Machine-learning estimates, not calculations

When Fm-3m Pb (111) grown on Pnma MoGe<sub>2</sub> (001) is calculated with ML-r2SCAN+rVV10, the work of separation is 2.08 J/m². We ran ML-r2SCAN+rVV10 on Cmce LaOS (110) grown on Cmc2<sub>1</sub> BaZnF<sub>4</sub> (110) and found that its work of separation is 1.59 J/m². When P6<sub>3</sub>22 BaAl<sub>2</sub>O<sub>4</sub> (0001) grown on P312 SrGeTeO<sub>6</sub> (0001) is calculated with ML-r2SCAN+rVV10, the work of separation is 1.43 J/m². We ran ML-r2SCAN+rVV10 on RuAl(110) on MgWO4(010) (wolframite structure) (remark: this method failed a lab check: a work of adhesion's change between two substrates) and found that its work of separation is 0.94 J/m². We ran ML-r2SCAN+rVV10 on I4/mmm ZrAl<sub>3</sub> (001) grown on Pnma Ru<sub>4</sub>Si<sub>3</sub> (001) and found that its work of separation is 3.68 J/m². When Fd-3m LuIr2(100) on Fd-3m Si(110) is calculated with ML-r2SCAN+rVV10 (remark: this method failed a lab check: work of separation), the work of separation is 3.77 J/m². When Fm-3m Cu (100) grown on Fm-3m Au (100) is calculated with ML-r2SCAN+rVV10, the work of separation is 3.09 J/m². When Y(0001) on Y2Si2O7(110) (thortveitite structure) is calculated with ML-r2SCAN+rVV10 (remark: this method failed a lab check: a work of adhesion's change between two substrates), the work of separation is 1.42 J/m².